- IrGa on Si(110), with segregated P: ML-r²SCAN with HSE06 band edges (remark: this method failed a lab check) E_c − E_F at the interface 0.45 eV
- AlNi5Ca4 (space group R-3): ML-r2SCAN meta-GGA bulk elastic modulus 62 GPa